| Formula | Symmetry | Theory | Result |
|---|---|---|---|
| Ni$_{21}$B$_6$Sb$_2$ | Fm-3m, cubic | ML-DFT-r2SCAN | lowest plasmon excitation energy 19.4 eV |
| Ta$_9$Fe$_3$Bi$_2$Rh$_2$ | P-3m1, trigonal | ML-DFT-r2SCAN | energy of the lowest non-ferromagnetic order relative to the ferromagnetic state -13 meV per magnetic atom |
| LaPt$_2$ | P6$_3$/mmc, hexagonal | ML-DFT-r2SCAN | luminous transmittance of a 10 nm thick film 18.9 % |
| KAgHgSe2 | C2/m | ML-r2SCAN + SOC | valence-band spin-splitting coefficient α 0.0000 eV Å |
| Mg$_2$Ta$_2$NbGe$_6$N | Amm2, orthorhombic | ML-DFT-r2SCAN | predicted electronic band gap E$_g$ with SOC included 0.00 eV |
| Sc2PRhSe7 | P1 | ML-r2SCAN+rVV10 shifted to the HSE06 gap | direct optical absorption onset E$_{onset}$ at 1 μm⁻¹ 1.79 eV |
| Na$_3$Ba$_2$FeO$_6$ | C2/m, monoclinic | ML-r2SCAN+U | volume per atom 14.5 A^3/atom |
| Rb$_2$HoErTe$_4$ | Imm2, orthorhombic | ML-r2SCAN+rVV10 | volume per atom 36.5 A^3/atom |